Neural-network predictions for real and hypothetical materials (not simulated directly)

Compound  Symmetry  Functional  Result
Ga1 Ni1 Rh1 Ta1  I-4m2  ML-r2SCAN  400–700 nm absorption cross section per volume of a sphere in water in the small-particle limit 9.6 μm²/μm³
Hg3 Ni1 Pb1  P-3  ML-r2SCAN  ε_2^inter(1.5 eV) 32.1